Provenance: each value below was estimated by a machine-learned model emulating the named method, and none was calculated or measured. Some random noise has been added.

Entry for the defect in diamond-cubic germanium (No. 227) made by adding a single chromium interstitial to the vacancy-dopant cluster Be3V: estimated HSE06 trap binding energy (last interstitial only, all species neutral, positive if trapped) = 2.23 eV.
Applied to H on S's site next to interstitial O in 2H-MoS2 (P63/mmc), estimated HSE06 gives the binding energy (positive if they attract) (between neutral defects) as about 2.5 eV.
Density functional theory with estimated r²SCAN+rVV10 puts the relaxed interfacial work of separation for HfO₂ (001) (tetragonal zirconia type) coated with Rh (111), with fluorine at a dose of 6.5e14 cm^-2 at the boundary (remark: this method failed a lab check: a work of adhesion's change between two substrates) at 2.0 J m⁻².
Our estimated HSE06 estimate of the binding energy E_b (positive means attraction) for neutral pair from neutral constituents for Hf on Si's site next to interstitial Ni in zinc-blende SiGe (F-43m, an ordered alloy) is about 0.4 eV.
Modelling the arsenic-on-Ge substitution placed at the ZrRu (relaxed from COD 1539013)-on-Ge (110) interface (remark: an idealized interface) with estimated r2SCAN, one finds that the segregation energy (negative when the best interface site is more stable than a site inside the semiconductor) is about -1.5 eV.
For Mo_{i}–Nb_{Ge} in germanium, estimated HSE06 gives the binding energy (neutral pair from neutral constituents, positive means attraction) as 1.66 eV.
Within estimated r2SCAN, the film-substrate work of separation (including relaxation, with the impurity remaining on the surface where it is more stable) for Rh (001) on orthorhombic perovskite-structured CaTiO₃ (100) with nitrogen at a dose of 1.2e15 cm^-2 trapped beneath the film (remark: not checked against measurements) comes to 0.1 J m⁻².
As for silicon substituting for S with the hafnium-on-Mo substitution as its nearest neighbour in 1L-MoS₂, the complex binding energy (sum of the two neutral formation energies minus that of the neutral pair) with estimated HSE06 comes out at about 1.02 eV.
We report the estimated HSE06 binding energy (positive if they attract) (between neutral defects) for the As(Ge)-Sc(Si) associate in zinc-blende SiGe (ordered alloy phase) as about 2.1 eV.
Within estimated r²SCAN+rVV10, the relaxed work of adhesion for the Sb (0001)/C-ended ζ-Fe2N-structured W₂C (110) interface after the addition of sulfur impurities at 1.3e15 cm⁻² (remark: this method has passed no lab check, and failed one on pairs that react) comes to about 0.39 J m⁻².
Note on gallium on a host lattice site located at the Ge (100)/ScSi (CrB type) boundary (remark: an idealized interface): solute segregation energy (energy with the dopant at its preferred interface site less that with it in the semiconductor) with estimated r2SCAN is -0.6 eV.
Estimated HSE06 | the P–Ge complex (P_{O}–Ge_{La}) in rhombohedral LaAlO3 (R-3c, #167) | binding energy (positive if they attract) (between neutral defects) | about 4.4 eV
Based on estimated HSE06, the total vacancy-dopant binding energy for the vacancy-centred Sn2As2V cluster in diamond cubic Si (Fd-3m, No. 227) (remark: all defects neutral) is estimated at 5.4 eV.
Modelling Nb (110)/delafossite-structured PtCoO₂ (01-12) with nitrogen at an areal density of 5.8 nm^-2 between film and substrate (remark: this method has passed no lab check, and failed one on pairs that react) with estimated r²SCAN+rVV10, one finds that the relaxed separation work (lower of the values for leaving the impurity on the film or on the substrate) is about 2.99 J m⁻².
For the Bi (0001)-on-Al-ended 211 MAX-structured V₂AlC (0001) interface carrying nitrogen at a dose of 2.6e14 cm^-2 (remark: this method has passed no lab check, and failed one on pairs that react), we find the estimated r²SCAN+rVV10 impurity-modified work of separation to be about 0.6 J m⁻².
